TaKBr6 [R-3, No. 148], (11-20) face; ML-RPBE; Cl adsorption energy (RPBE) 0.8 eV
AuMg [I41/amd, No. 141]; ML-r2SCAN; incompressibility 86 GPa